{"formula": "(221) cubic double perovskite Ba₂YbTaO₆ surface", "xc": "ML-DFT (r2SCAN)", "ionization energy [eV]": 4.5}
{"formula": "(01-18) Al₂HfS₅ surface", "sg": "R3m, #160", "xc": "ML-DFT (r2SCAN)", "ionization energy [eV]": 6.4}
{"formula": "(210) AcInO₃ surface", "sg": "Pm-3m, #221", "xc": "ML-DFT (r2SCAN)", "ionization energy [eV]": 4.9}
{"formula": "(0001) Sr₂SI₂ surface", "sg": "R-3m, #166", "xc": "ML-r2SCAN+rVV10", "ionization energy [eV]": 6.9}
{"formula": "(20-21) Zr₂N₂Se surface", "sg": "P-3m1, #164", "xc": "ML-r2SCAN+rVV10", "ionization energy [eV]": 5.4}
{"formula": "CaTa2O4", "sg": "P-6m2", "case": "(11-23) surface", "xc": "ML-DFT (r2SCAN)", "ionization energy [eV]": 3.3}
{"formula": "ZnGe8S", "sg": "Imm2", "case": "(110) surface", "xc": "ML-DFT (r2SCAN)", "ionization energy [eV]": 4.9}
{"formula": "(110) LiCdGaSe₃ surface", "sg": "I-42d, #122", "xc": "ML-r2SCAN+rVV10", "ionization energy [eV]": 6.2}